These calculated values have been blurred a little, so none is exact.

For the [0 0 1] migration barrier for Pd migration by the interstitial mechanism in HfSiO4 (I41/amd, zircon-type, charge +2), the approximate HSE06 value is about 0.93 eV.
According to approximate r²SCAN, the barrier to long-range migration in three dimensions for Liᵢ migration in tetragonal ZrO₂ (+1 charge state) (remark: The r2SCAN search in the smaller supercell gave a path whose top lies 1.9 eV above this path's highest saddle in that same cell; r2SCAN's barrier changed by +1.64 eV from the smaller supercell to the larger, so it may not be converged in the cell's size; With this defect the whole of the smaller supercell can distort from the tetragonal structure, and fall in r2SCAN by 0.6 eV) equals about 2.15 eV.
For Tiᵢ migration in rhombohedral YOF (+2 charge state, unpaired electrons: 2) (remark: 1 of the search's elastic bands or relaxations gave no result, which could hide a lower path; r2SCAN's barrier changed by +0.44 eV from the smaller supercell to the larger, so it may not be converged in the cell's size; In r2SCAN the search met a form with two or more host atoms on other elements' sites, 3.8 eV under the path's top), approximate r²SCAN gives the migration energy barrier Em parallel to the (0 0 1) plane as about 4.4 eV.
Approximate r²SCAN puts the [0 1 0] migration barrier for He migration by the interstitial mechanism in NiSi (Pnma, orthorhombic) at 0.86 eV.
If approximate HSE06 is used for Ag migration by the interstitial mechanism in GeO2 (P42/mnm, rutile, charge +1), the resulting [0 0 1] migration barrier is 0.5 eV.
